# Output of a DFT surrogate for real and hypothetical materials (not simulated directly)

[ML-r2SCAN+U] Ce3U3CrF21 in R32: formation energy = -3.9 eV/atom
[ML-r2SCAN+rVV10 with HSE06 band edges] Hf3Sc4S12 in C2/m, S antisite on the Sc site (S_{Sc}), in the growth environment that most promotes this defect (remark: further charges may be stable): formation energy with Fermi level in mid gap = 1.8 eV
[ML-DFT (r2SCAN)] PtSrSi(211) surface in P2_13: work function = 3.5 eV
[ML-r2SCAN+rVV10] calcium telluride (100) [Fm-3m] deposited on barium hexafluorotitanate (01-12) [R-3m], lattice match 2 (remark: this method failed a lab check): work of separation = 0.4 J/m²
[ML-DFT (r2SCAN)] NiGa/4H-SiC (0001) metal-semiconductor junction: interface energy = 1.6 J/m²
[ML-DFT (r2SCAN)] Zr2Cu2Al in Cmmm: formation energy = -0.3 eV/atom
[ML-r2SCAN+rVV10] Sr3Ag6SO9 in P21: formation energy = -1.4 eV/atom
[ML-r2SCAN with HSE06 band edges] dimolybdenum carbide/SiGe (110) metal-semiconductor junction (remark: this method failed a lab check): electron barrier = 0.6 eV
[ML-DFT (r2SCAN)] Na3PS4 in Pnma, (010) surface: ionization energy = 5.0 eV
[ML-RPBE] SnInPt(101) surface in P4/nmm: adsorption energy of C by RPBE = 4.4 eV
[ML-r2SCAN with HSE06 band edges] SrVO3/germanium (111) metal-semiconductor junction (remark: this method failed a lab check): electron barrier = 0.4 eV
[ML-hybrid DFT (HSE06)] Ba2Ag2S3 in C2/m, (131) surface, from the bulk band edges: ionization energy = 4.6 eV
[ML-DFT (r2SCAN)] amorphous 81.3Al2O3-13.1HfO2-5.6Sc2O3 (mol%) (remark: a learned potential made the glass): static dielectric constant = 10
[ML-DFT (r2SCAN)] Mo2LaCsO8 in P-3m1: electronic permittivity = 2.8
[an ML model of a dielectric-dependent hybrid + SOC] β-(In0.25Ga0.75)2O3/β-Al1.5In0.25Ga0.25O3 heterojunction on a (−201) β-Al1.25Ga0.75O3 substrate (remark: this method failed a lab check): electron barrier from the first layer into the second = 1.3 eV
[ML-r2SCAN+U+rVV10 and HSE06] Cr2K3Cl9 in P6_3/mmc: static dielectric constant = 6.4
[ML-DFT (r2SCAN)] Pd2As/silicon (001) metal-semiconductor junction: interface energy = -0.1 J/m²
[an ML model of the study of adsorption in HSE06 (starting from r2SCAN's structures)] CdCu2SiS4(001) surface in I-42m: adsorption energy of C by HSE06 = 4.8 eV
[ML-r2SCAN+rVV10] amorphous S19Ge23Te51Se7 (remark: a learned potential made the glass): Young's modulus = 19 GPa
[ML-hybrid DFT (HSE06)] LiPO3NH3 in P21/c, (011) surface, from the bulk band edges: ionization energy = 7.5 eV
[ML-DFT (r2SCAN)] Ag3ZnTh2As3O14 in P2_1/c (remark: without LO-TO splitting): highest zone-center phonon frequency = 862 cm-1
[ML-DFT (r2SCAN)] MnAlZnCu8Au6 in C2/m: bulk modulus = 149 GPa
[ML-hybrid DFT (HSE06)] Al8Sr8O19 in Cm: estimated band gap = 2.7 eV
[ML-DFT (r2SCAN)] niobium nitride/silicon (111) metal-semiconductor junction, with Pd segregated at the interface: interface energy = 0.2 J/m²
[ML-r2SCAN+rVV10] amorphous Te67Cr23Ti10 oxide (remark: a learned potential made the glass): formation energy = -1.5 eV/atom
[ML-DFT (r2SCAN)] amorphous Al53Ga36Y11 oxide (remark: a learned potential made the glass): static dielectric constant = 11
[ML-r2SCAN and r2SCAN+rVV10] InSb2S4Cl in C2/m: electronic permittivity = 9
[ML-DFT (r2SCAN)] NbTc4Ge2 in P42/mnm: estimated band gap = 0.0 eV
[ML-r2SCAN+D3] amorphous Sb20Sn5Te75 (remark: a learned potential made the glass): formation energy = 0.0 eV/atom
[ML-r2SCAN with hybrid band edges] a-Hf0.6Ga0.4O1.8 on a germanium substrate (remark: a learned potential made the glass; this method failed a lab check): electron barrier = 2.1 eV
[ML-HSE06 + SOC] Ge/In0.375Ga0.625P on ZnSe(001) (remark: this method failed a lab check): hole barrier from the first layer into the second = 1.0 eV
[ML-r2SCAN+rVV10 with HSE06 band edges] molybdenum (110) deposited on baddeleyite-type zirconia (001): electron barrier = 1.2 eV